Formula, Theory, Remark, Result
amorphous Mn62Zr25B13, ML-r2SCAN meta-GGA, a learned potential made the glass, energy of formation 0.07 eV/atom
ZnO (0001) covered by PdGe, ML-r2SCAN meta-GGA, -, interface energy E_int 1.28 J m⁻²